Output of a DFT surrogate for possibly hypothetical materials:

ML-r2SCAN+rVV10 run on cubic NaF(100)/rhombohedral BaSnF6(11-20) interface (remark: this method failed a lab check) finished: ideal work of separation = 0.3 J/m²
ML-r2SCAN+rVV10 run on tetragonal TaAs(101)/orthorhombic CaAg(001) interface (remark: this method failed a lab check) finished: ideal work of separation = 2.3 J/m²
ML-r2SCAN+rVV10 run on ζ-Fe2N-type W2C(010)/tetragonal Mo2N(100) interface (remark: this method failed a lab check) finished: ideal work of separation = 5.0 J/m²
ML-r2SCAN+rVV10 run on Fm-3m Co2MnGe(100) on I41/a BaWO4(001) (remark: this method failed a lab check) finished: ideal work of separation = 1.2 J/m²
ML-r2SCAN+rVV10 run on tetragonal CuInSe2(101)/orthorhombic perovskite NdScO3(101) interface (remark: this method failed a lab check) finished: ideal work of separation = 1.0 J/m²
ML-r2SCAN+rVV10 run on P42/m La2Pd2O5(110) on I-42m Zr3GeO8(101) (remark: this method failed a lab check) finished: ideal work of separation = 2.1 J/m²
ML-r2SCAN+rVV10 run on trigonal SrMg2Sb2(0001)/rhombohedral KErS2(0001) interface (remark: this method failed a lab check) finished: ideal work of separation = 0.2 J/m²
ML-r2SCAN+rVV10 run on D0a Cu3Al(100)/trigonal ThCu2P2(10-11) interface (remark: this method failed a lab check) finished: ideal work of separation = 1.7 J/m²
ML-r2SCAN+rVV10 run on Cmcm YSi(010) on Im-3m Ta(110), fit 2 (remark: this method failed a lab check) finished: ideal work of separation = 2.6 J/m²
ML-r2SCAN+rVV10 run on cubic C(111)/antiferroelectric PbZrO3(100) interface (remark: this method failed a lab check) finished: ideal work of separation = 1.3 J/m²
ML-r2SCAN+rVV10 run on trigonal MgO2H2(0001)/trigonal HfS2(0001) interface (remark: this method failed a lab check) finished: ideal work of separation = 0.2 J/m²
ML-r2SCAN+rVV10 run on cubic Mg2Ge(111)/trigonal Sm2O2Se(01-11) interface, coincidence cell 2 (remark: this method failed a lab check) finished: ideal work of separation = 0.8 J/m²
ML-r2SCAN+rVV10 run on cubic Nb3Pt(100)/rhombohedral LaAlO3(10-14) interface (remark: this method failed a lab check) finished: ideal work of separation = 2.2 J/m²
ML-r2SCAN+rVV10 run on cubic PtP2(110)/orthorhombic BaZnF4(010) interface (remark: this method failed a lab check) finished: ideal work of separation = 0.4 J/m²
ML-r2SCAN+rVV10 run on cubic Nb3Al2C(110)/hexagonal NbN(10-10) interface (remark: this method failed a lab check) finished: ideal work of separation = 3.1 J/m²
ML-r2SCAN+rVV10 run on Fm-3m LiF(100) on P63/mmc Nb2AlC(0001) (remark: this method failed a lab check) finished: ideal work of separation = 0.8 J/m²
ML-r2SCAN+rVV10 run on tetragonal MgH2(100)/triclinic In4Sn3O12(001) interface (remark: this method failed a lab check) finished: ideal work of separation = 1.7 J/m²
ML-r2SCAN+rVV10 run on Fd-3m Pd13Te3(100) on I4/mmm CaO2(001) (remark: this method failed a lab check) finished: ideal work of separation = 1.2 J/m²
ML-r2SCAN+rVV10 run on tetragonal CuAlSe2(110)/tetragonal Bi2O2Se(112) interface (remark: this method failed a lab check) finished: ideal work of separation = 0.8 J/m²
ML-r2SCAN+rVV10 run on half-Heusler YPtSb(110)/anti-Ruddlesden-Popper Na4OI2(001) interface (remark: this method failed a lab check) finished: ideal work of separation = 0.5 J/m²
ML-r2SCAN+rVV10 run on P4/nmm CaHI(001) on I4/mmm Bi2O2Se(101) (remark: this method failed a lab check) finished: ideal work of separation = 0.2 J/m²
ML-r2SCAN+rVV10 run on cubic TiN(100)/tetragonal Si3Ge(110) [diamond structure (100)] interface, coincidence cell 2 (remark: this method failed a lab check) finished: ideal work of separation = 1.4 J/m²
ML-r2SCAN+rVV10 run on C49 ZrSi2(010)/cubic CsPbF3(110) interface (remark: this method failed a lab check) finished: ideal work of separation = 1.2 J/m²
ML-r2SCAN+rVV10 run on B1 HoAs(100)/orthorhombic Si2N2O(110) interface (remark: this method failed a lab check) finished: ideal work of separation = 1.3 J/m²